# Machine-learning estimates for materials that may not exist (not simulated directly)

ML-r2SCAN gives c-BN(110) with an iron germanide overlayer an interfacial energy of 3.96 J m⁻².
ML-r2SCAN gives TiSe on c-BN(110) an interfacial energy of 3.03 J m⁻².